{"compound": "Sc3Rh4As4", "space_group": "Immm", "system": "(101) surface", "method": "ML-r2SCAN", "E_surf [J/m^2]": 1.23}
{"compound": "PbHf0.5Ge0.5O3/NaTaO3 on SrTiO3(001)", "method": "an ML model of a dielectric-dependent hybrid with spin–orbit coupling", "remark": "this method failed a lab check", "VBO (first layer − the second layer) [eV]": 1.12}
{"compound": "melt-quenched amorphous Ta2O5-SiO2-ZrO2 (37.2 mol% SiO2 and 24.8 mol% ZrO2, balance Ta2O5)", "method": "ML-r²SCAN with HSE06's shift", "remark": "a learned potential made the glass; this method failed a lab check", "predicted Eg (Tauc) [eV]": 4.93}
{"compound": "HfZn2 on InAlAs2(110)", "method": "ML-r2SCAN", "energy per unit interface area [J/m^2]": 0.54}
{"compound": "Nb3Os on an AlN(000-1) substrate", "method": "ML-r²SCAN with HSE06 band edges", "remark": "this method failed a lab check", "Schottky barrier height for electrons [eV]": 2.15}
{"compound": "Ir in Pt at 900 K", "method": "ML-r2SCAN", "grain boundary segregation free energy [eV]": 0.05}
{"compound": "In0.4375Al0.5625As0.875Sb0.125/In0.0625Al0.9375As heterojunction (substrate: GaAs(001))", "method": "ML-HSE06 with spin–orbit coupling", "remark": "this method failed a lab check", "VBO (first layer − the second layer) [eV]": 0.60}
{"compound": "BeSr2Ba2O5", "space_group": "Cmcm", "system": "H at an interstitial site (H(i))", "method": "ML-HSE06", "remark": "further charges may be stable", "acceptor level (0/1-) above Ev [eV]": 3.16}
{"compound": "C14H12BrNO4", "space_group": "C2", "method": "ML-r²SCAN+rVV10", "predicted bandgap [eV]": 3.06}
{"compound": "Hf(0001) on MoSi-ended Mo3Si(001) (A15 structure)", "method": "ML-r²SCAN+rVV10", "remark": "this method failed a lab check", "ideal work of separation (W_sep) [J/m^2]": 4.36}
{"compound": "2L 1T-Nb2CS2", "method": "ML-r²SCAN+rVV10", "remark": "this method failed a lab check", "interfacial work of separation [J/m^2]": 0.393}
{"compound": "melt-quenched amorphous Si0.48Sc0.29Mg0.23O1.24N0.25", "method": "ML-r2SCAN", "remark": "a learned potential made the glass", "predicted Eg including tail states [eV]": 3.43}
{"compound": "orthorhombic YScO3(001) covered by tetragonal ZnAl2Te4(100), lattice match 2", "method": "ML-r²SCAN+rVV10 with HSE06 band edges", "VBO (film − the substrate) [eV]": 0.91}
{"compound": "amorphous Ga0.9Ba0.1O1.05N0.26 on 4H-SiC", "method": "ML-r²SCAN with hybrid band edges", "remark": "a learned potential made the glass; this method failed a lab check", "conduction band offset (CBO, the insulator relative to the semiconductor) [eV]": -0.99}
{"compound": "Ag3NiFe3La8N4", "space_group": "P4/mmm", "system": "neutral vacant Fe site (Va(Fe)), iron chemical potential at its upper limit", "method": "ML-r2SCAN", "E_f [eV]": 1.20}
{"compound": "Ti(0001) bonded to α-silicon nitride-type Si3N4(10−10)", "method": "ML-r²SCAN+rVV10 with HSE06 band edges", "Schottky barrier height for electrons [eV]": 3.22}
{"compound": "melt-quenched amorphous Te62Ge35Ga3", "method": "ML-r²SCAN+D3", "remark": "a learned potential made the glass", "predicted band gap (tail states excluded) [eV]": 0.90}
{"compound": "In3O4", "space_group": "C2/m", "system": "(001)-oriented surface", "method": "ML-r2SCAN", "E_vac − E_VBM [eV]": 5.56}
{"compound": "NdHO", "space_group": "P4/nmm", "method": "ML-HSE06", "clamped-ion dielectric permittivity ε(∞)": 4.51}
{"compound": "AlSr", "space_group": "Cmcm", "method": "ML-r2SCAN", "remark": "without LO-TO splitting", "highest optical phonon frequency at Γ [cm-1]": 305}
{"compound": "tetragonal AlGaAs2(112) [zincblende (110)] covered by cubic SrZrO3(100)", "method": "ML-r²SCAN+rVV10 with HSE06 band edges", "VBO (film − the substrate) [eV]": -2.43}
{"compound": "ZnSc4Ge7", "space_group": "I-4m2", "method": "ML-r2SCAN", "intrinsic resistivity at 300 K [micro-ohm cm]": 36.9}
{"compound": "Ca2Ge3C3", "space_group": "P4/mmm", "method": "ML-r2SCAN", "heat of formation [eV per atom]": -0.11}
{"compound": "Bi6Rh7Y4", "space_group": "Im-3m", "system": "(321)-oriented surface", "method": "ML-r2SCAN", "electron work function [eV]": 3.75}
{"compound": "monolayer HfSe2 on Ti3C2Cl2", "method": "ML-r²SCAN+rVV10", "unrelaxed work of separation W_sep [J/m^2]": 0.24}
{"compound": "amorphous La46Nb33Si21 oxide", "method": "ML-r²SCAN+rVV10", "remark": "a learned potential made the glass", "energy of formation from the elements [eV per atom]": -3.35}
{"compound": "ZnP2", "space_group": "P21/c", "system": "(010)-oriented surface, from the bulk band edges", "method": "ML-r2SCAN", "E_vac − E_VBM [eV]": 4.89}
{"compound": "C4H4O2N2", "space_group": "P-1", "system": "neutral vacant C site (Va(C)), carbon chemical potential at its upper limit", "method": "ML-r²SCAN+rVV10", "E_f [eV]": 0.42}
{"compound": "SnAg3Te3", "space_group": "P21/c", "system": "S at an interstitial site (S(i))", "method": "an ML model of the study of a defect (r²SCAN+rVV10, against HSE06's band edges)", "remark": "further charges may be stable", "defect formation energy at mid-gap under the most favorable growth conditions [eV]": 1.06}
{"compound": "CdBr2 (2L)", "method": "ML-r²SCAN+rVV10", "remark": "this method failed a lab check", "interfacial work of separation [J/m^2]": 0.185}
{"compound": "melt-quenched amorphous ZrO2-SiO2-HfO2 (34 mol% SiO2 and 11 mol% HfO2, balance ZrO2)", "method": "ML-r²SCAN+rVV10", "remark": "a learned potential made the glass", "ρ [g/cm3]": 4.80}
{"compound": "Hf2Pd on an AlGaSb2(110) substrate", "method": "ML-r2SCAN", "energy per unit interface area [J/m^2]": 0.44}